tetragonal NiCoS (P4/nmm, tetragonal); ML-DFT-r2SCAN; interband ε2 (1 eV) 25.9
orthorhombic Cu3In (Immm, orthorhombic); ML-DFT-r2SCAN; interband ε2 (1 eV) 10.7
tetragonal ZnRh2As (P4/mmm, tetragonal); ML-DFT-r2SCAN; interband ε2 (1 eV) 24.9
Te2Cu3Si (Fmmm); ML-DFT-r2SCAN; interband ε2 (1 eV) 11.2
monoclinic NiRh2Sc3 (Cm, monoclinic); ML-DFT-r2SCAN; interband ε2 (1 eV) 37.0
orthorhombic Cu3La2Si (Fmmm, orthorhombic); ML-DFT-r2SCAN; interband ε2 (1 eV) 42.9
tetragonal Pd5Fe3InAl2Ti3 (P4/mmm, tetragonal); ML-DFT-r2SCAN; interband ε2 (1 eV) 35.0
Zr3Si2Al (Fd-3m); ML-DFT-r2SCAN; interband ε2 (1 eV) 32.5
orthorhombic Ba2Ti3TlSn2Sb2Pd4 (Pmmm, orthorhombic); ML-DFT-r2SCAN; interband ε2 (1 eV) 23.0
orthorhombic ZnIn2Pd3 (Cmcm, orthorhombic); ML-DFT-r2SCAN; interband ε2 (1 eV) 21.3
monoclinic PbPtRuPd5Ni2 (C2/m, monoclinic); ML-DFT-r2SCAN; interband ε2 (1 eV) 60
tetragonal SnPt9Y2 (P4/mmm, tetragonal); ML-DFT-r2SCAN; interband ε2 (1 eV) 30.3
hexagonal Ga3PtPdRhSc3 (P-6, hexagonal); ML-DFT-r2SCAN; interband ε2 (1 eV) 25.8
Ca2Pd6Si (Pm); ML-DFT-r2SCAN; interband ε2 (1 eV) 33.1
orthorhombic GdCo4Si2Au9 (Pmmm, orthorhombic); ML-DFT-r2SCAN; interband ε2 (1 eV) 38.5
tetragonal Ga5IrHf (P4/mmm, tetragonal); ML-DFT-r2SCAN; interband ε2 (1 eV) 25.4
tetragonal Pb3InRh4Sr2 (P-4m2, tetragonal); ML-DFT-r2SCAN; interband ε2 (1 eV) 35.4
orthorhombic InZn3Sr2 (Fmmm, orthorhombic); ML-DFT-r2SCAN; interband ε2 (1 eV) 27.4
trigonal ordered Hf0.25Ti0.75As0.5P0.5 (P3m1, trigonal); ML-DFT-r2SCAN; interband ε2 (1 eV) 33.9
orthorhombic Pd2SrY (Amm2, orthorhombic); ML-DFT-r2SCAN; interband ε2 (1 eV) 22.4
tetragonal BiPt2Zr2 (P4/mbm, tetragonal); ML-DFT-r2SCAN; interband ε2 (1 eV) 44.0
monoclinic AlAuCa4 (P21/m, monoclinic); ML-DFT-r2SCAN; interband ε2 (1 eV) 31.4
Ce3PuMn4B16 (Pbam); ML-DFT-r2SCAN; interband ε2 (1 eV) 32.9
monoclinic Ru4Sn2Fe3Ga4Ca5 (C2/m, monoclinic); ML-DFT-r2SCAN; interband ε2 (1 eV) 28.4
tetragonal ZnIr9V2 (P4/mmm, tetragonal); ML-DFT-r2SCAN; interband ε2 (1 eV) 64
hexagonal Ba3Nd7 (P63mc, hexagonal); ML-DFT-r2SCAN; interband ε2 (1 eV) 38.7
cubic MnTaC (F-43m, cubic); ML-DFT-r2SCAN; interband ε2 (1 eV) 33.5
orthorhombic Pt2Sn3In3Y4 (Pca21, orthorhombic); ML-DFT-r2SCAN; interband ε2 (1 eV) 27.1
tetragonal Ga3AuSc4 (P4/mmm, tetragonal); ML-DFT-r2SCAN; interband ε2 (1 eV) 35.2
Zn5Cr5Sn6Ge4 (P-6m2); ML-DFT-r2SCAN; interband ε2 (1 eV) 44.8
monoclinic W2Zn8Ag (C2/m, monoclinic); ML-DFT-r2SCAN; interband ε2 (1 eV) 34.4
rhombohedral Y8Sb3AsTe4 (R-3m, rhombohedral); ML-r2SCAN+rVV10; interband ε2 (1 eV) 2.34